Estimated by a model fitted to DFT

Formula  Symmetry  System  Theory  Remark  Result
4H-SiC  -  nearest-neighbor pair of scandium at a silicon site and aluminum at a carbon site  ML-HSE06  shallow levels aren't counted  +1/0 thermodynamic level (from VBM) 0.87 eV
sapphire (Al2O3)  -  nearest-neighbor pair of C substituting for O and As at an Al site  estimated HSE06  shallow levels aren't counted  ε(+6/+5) referenced to the valence band edge 0.81 eV
bixbyite In2O3  -  F_O substitution paired with a Mn_In substitution  surrogate HSE06  shallow levels aren't counted  transition level above valence band (+2/+1) 0.96 eV
ZrSiO4  I41/amd  complex of Be in place of one Si atom and Mn replacing a Si atom  ML-predicted HSE06  shallow levels aren't counted  energy of the +2/+1 transition above the valence band top 0.55 eV
zinc-blende GaAs  -  interstitial Be as a nearest neighbour of Si occupying one Ga site  ML-predicted HSE06  shallow levels aren't counted  ε(+3/+1) referenced to the valence band edge 0.49 eV
HfZrO4  Pc  complex of a single La atom replacing Zr and Sc on the Hf sublattice at nearest-neighbour separation, an ordered alloy  ML-predicted HSE06  shallow levels aren't counted  transition level above valence band (+1/0) 0.65 eV
zircon-type HfSiO4  -  1NN complex of W occupying one Hf site with Y substituting for Si  ML-HSE06  shallow levels aren't counted  location of ε(-3/-4) above the valence band edge 6.78 eV
diamond cubic Si  Fd-3m  Al on Si's site next to interstitial vanadium (V, which isn't a vacancy)  ML-HSE06  shallow levels aren't counted  (2+/1+) level relative to the valence band maximum 0.02 eV
wurtzite AlN  -  Mn_Al-V_N pair  surrogate HSE06  shallow levels aren't counted  E(0/-1) − E_VBM 4.34 eV
2H-WSe2  -  I on Se's site next to interstitial Fe  estimated HSE06  shallow levels aren't counted  ε(+2/+1) above the valence band maximum 0.84 eV
zinc-blende GaP  F-43m  Mg substituting for Ga and O on the P sublattice side by side  surrogate HSE06  shallow levels aren't counted  transition level for -1/-2 relative to the VBM 1.9 eV
cubic CaF2  -  Mg_Ca-Ta_Ca complex  ML-HSE06  shallow levels aren't counted  ε(+3/+2) above the valence band maximum 4.29 eV